Rough figures, taken from calculations and perturbed at random.

The short answer is that the approximate HSE06 + SOC valence band offset Ev(Zn0.8125Mg0.1875Se) − Ev(GaAs) for Zn0.8125Mg0.1875Se/GaAs on GaAs(110) is about -1.31 eV.
Using approximate HSE06 + SOC, we find that the valence band offset Ev(Si) − Ev(Si0.75Ge0.25) for silicon/Si0.75Ge0.25, strained to Si0.75Ge0.25 (110) is 0.0 eV.
The predicted valence band offset Ev(Hg0.5625Cd0.4375Se) − Ev(Hg0.1875Mg0.8125S0.4375Te0.5625) for Hg0.5625Cd0.4375Se/Hg0.1875Mg0.8125S0.4375Te0.5625 on ZnTe(001), using approximate HSE06 + SOC, is about 0.1 eV.
With approximate HSE06 + SOC, the valence band offset Ev(In0.0625Al0.3125Ga0.625As0.25P0.75) − Ev(In0.3125Ga0.6875As) for In0.0625Al0.3125Ga0.625As0.25P0.75/In0.3125Ga0.6875As, strained to GaAs (110) is -0.4 eV.
The short answer is that the approximate HSE06 + SOC valence band offset Ev(InAs0.25P0.75) − Ev(InAs) for InAs0.25P0.75/InAs on GaSb(001) is about 0.07 eV.
According to approximate HSE06 + SOC, the valence band offset Ev(In0.125Al0.625Ga0.25As0.4375P0.5625) − Ev(GaAs0.875P0.125) for In0.125Al0.625Ga0.25As0.4375P0.5625/GaAs0.875P0.125, strained to AlAs (001) equals -0.77 eV.
